Surrogate-model predictions

film of Nb₂₁S₈(100) on TaAs₂(201̄) | ML-predicted r2SCAN+rVV10 | work of separation: 2.7 J/m²